Estimates, from a fitted model

# ML-estimated band gap [eV]; ML-estimated bulk modulus [GPa]; ML-estimated atomic volume [Å³]; ML-estimated ion-clamped dielectric constant; ML-estimated energy of formation [eV/at.]
GaN$_{0.97}$As$_{0.03}$: 2.9 193 11.70 5.3 -0.70
Sr$_3$F$_3$BiS$_{2.64}$Se$_{0.36}$: 1.7 55 21.3 5.1 -2.7
Ce$_{0.95}$Dy$_{0.05}$Cd$_3$P$_3$: 0.73 63 23.4 13 -0.62
Sm$_{0.44}$Nd$_{0.56}$ScO$_3$ (space group Pnma): 5.4 169 12.92 4.4 -3.9
GaSe$_{0.97}$S$_{0.03}$: 2.1 32.4 24.2 7.3 -0.9
Bi4ClF3O4: 3.5 73 15.60 4.9 -1.8
Ga0.832In0.168As0.1Sb0.9: 0.56 57 28.8 15 -0.21
Bi$_3$Cl$_2$O$_4$Rb: 3.1 33.8 21.0 4.4 -1.5
Co$_{0.4}$B$_{0.6}$N: 2.1 209 8.42 6.4 -0.55
Ca$_{0.75}$Eu$_{0.25}$HBr: 2.7 32.2 20.2 3.7 -1.6
C$_4$Cd$_2$FeO$_{12}$Sr: 3.2 99 11.59 3.1 -1.8
Tb$_5$Ag$_{0.75}$Na$_{0.25}$S$_8$ (space group I$\bar{4}$3d): 2.4 82 21.3 7.0 -2.1
Cs2KYI6: 3.8 11.2 47.9 3.2 -1.7
AsCd$_2$Sb$_3$Si$_2$: 1.0 60 27.7 13 -0.07
Se$_{0.86}$S$_{0.14}$: 2.0 14.3 27.1 7.8 0.01
Rb2WO8: 3.5 26.4 16.43 2.8 -1.3
Rb$_2$Ag$_{0.75}$Tl$_{0.25}$PS$_4$: 2.6 22.0 27.8 4.2 -0.9
CsMgTe$_3$Tl: 1.1 15.4 38.7 6.8 -0.75
CdCr$_2$Te$_4$: 0.68 59 27.4 10 -0.45
Ba$_3$NiRu$_{1.92}$W$_{0.08}$O$_9$: 1.2 120 13.48 5.9 -2.2
Al$_{0.03}$Ga$_{0.97}$Sb: 0.75 56 28.5 14 -0.22
PdSe$_{0.9}$O$_{0.1}$S: 0.8 40.5 20.2 12 -0.27
CsLiBr2: 6.8 16.3 32.4 2.8 -2.0
Sr$_{0.1}$Si$_{0.9}$O$_2$ (space group P4$_2$/mnm): 8.3 246 8.99 3.1 -3.1